compound  symmetry  theory  remark  result
YPd3/β-Ga2O3 (001)  -  ML-r2SCAN with HSE06 band edges  this method failed a lab check  Schottky barrier to the conduction band 0.1 eV
Mn4Tc4Rh5  I4/m  ML-r²SCAN  -  predicted band gap Eg 0.0 eV